Calculated results with some random noise added

[approximate HSE06] zinc-blende ZnSe, single Cl atom replacing Se and In occupying one Zn site on neighbouring sites: +2/0 level relative to the VBM = 1.44 eV
[approximate HSE06] diamond-cubic Ge in Fd-3m, gallium atom occupying a germanium site paired with substitutional sulfur on the germanium sublattice: transition level above valence band (+1/0) = 0.1 eV
[approximate HSE06] diamond cubic Si, extra C atom between lattice sites as a nearest neighbour of a single C interstitial (remark: at or just beyond a band edge in HSE06): +1/0 charge-state transition energy above the VBM = -0.12 eV
[approximate HSE06] monoclinic HfO2, barium in place of one hafnium atom next to barium at a hafnium site (remark: a lower state of Ba_Hf–Ba_Hf(+1) may be missing): location of ε(+1/0) above the valence band edge = 0.28 eV